compound  symmetry  case  theory  remark  result
YPd₂Tl  P6₃/mmc  (101̄0) surface  ML-r²SCAN  -  work function 3.88 eV
LaInO₃/PbSnO₃ heterostructure, (001) orientation, at the in-plane lattice constant of LaYO₃  -  -  an ML model of a dielectric-dependent hybrid + spin-orbit coupling  this method failed a lab check  hole barrier from the first layer into the second -0.35 eV